| compound | symmetry | theory | cohesive energy [eV/atom] |
|---|---|---|---|
| Hg₂AsCl₂ | C2/m, monoclinic | ML-r2SCAN+rVV10 | 2.12 |
| Au₂SbAsTe₂ | Cc, monoclinic | ML-r2SCAN+rVV10 | 3.12 |
| Li₃Ca | Fm3̄m, cubic | ML-DFT (r2SCAN) | 1.80 |
| Ti₄MnSiAl₂ | Pmmm, orthorhombic | ML-DFT (r2SCAN) | 4.64 |
| RbBi₄S₇ | C2/m, monoclinic | ML-DFT (r2SCAN) | 3.08 |
| ZrMg₁₄Zn | P4/mmm, tetragonal | ML-DFT (r2SCAN) | 1.89 |
| InCuAg₇Ge | P2/c, monoclinic | ML-DFT (r2SCAN) | 2.96 |
| Ba2Ac2GeS3 | Pmma | ML-r2SCAN+rVV10 | 5.22 |
| MgPtO₃ | Cmcm, orthorhombic | ML-r2SCAN+rVV10 | 4.85 |
| Al5SbSi2Te4 | C2/m | ML-DFT (r2SCAN) | 3.59 |
| Ag₂CeAs₂ | P3̄m1, trigonal | ML-DFT (r2SCAN) | 3.82 |
| Sc₃LaS₅ | C2/m, monoclinic | ML-DFT (r2SCAN) | 5.71 |
| Cu2Rh3IrP4 | P-4m2 | ML-DFT (r2SCAN) | 4.97 |
| NbAl₂Mo₃ | P4/mmm, tetragonal | ML-DFT (r2SCAN) | 5.28 |
| Sc₂FeAgNb | P4/mmm, tetragonal | ML-DFT (r2SCAN) | 4.44 |
| Sr3Ta4InSi5 | Pmm2 | ML-DFT (r2SCAN) | 5.30 |
| ordered PtIn₀.₅Ga₀.₅ | Pmmn, orthorhombic | ML-DFT (r2SCAN) | 4.79 |
| Sr₈In₂Si | Immm, orthorhombic | ML-DFT (r2SCAN) | 2.50 |
| Co₃FeGe₃ | Cmcm, orthorhombic | ML-DFT (r2SCAN) | 4.36 |
| Hf₃In₆B₂Ir₁₅Rh₄ | P3m1, trigonal | ML-DFT (r2SCAN) | 6.30 |
| CrHg2Mo4O16 | P21 | ML-r2SCAN+rVV10 | 4.99 |
| Np₂Ag₃SbPb₃O₁₅ | C2, monoclinic | ML-DFT (r2SCAN) | 4.58 |
| P4O2S | R-3m | ML-DFT (r2SCAN) | 3.96 |
| Ti₄IrZn₃ | P4/mmm, tetragonal | ML-DFT (r2SCAN) | 4.18 |
| Al₂Li₃Ni₃ | R3̄m, rhombohedral | ML-DFT (r2SCAN) | 3.49 |
| Mn₆V₃FeCu₂Pt₄ | P3m1, trigonal | ML-DFT (r2SCAN) | 4.69 |
| Sr₆Sc₃Zn₈Fe₂Ni₁₉Ge₁₂ | P1, triclinic | ML-DFT (r2SCAN) | 3.97 |
| ScZrCo₁₀ | Pmmm, orthorhombic | ML-DFT (r2SCAN) | 4.84 |
| ScAgAl | Pnma, orthorhombic | ML-DFT (r2SCAN) | 3.86 |
| LaSmMg₂Zn₂H₁₄ | P1, triclinic | ML-DFT (r2SCAN) | 2.66 |
| Ba₂GaSnN | P2₁/m, monoclinic | ML-DFT (r2SCAN) | 3.79 |
| Sr2Au3In4Al | P-4m2 | ML-DFT (r2SCAN) | 3.26 |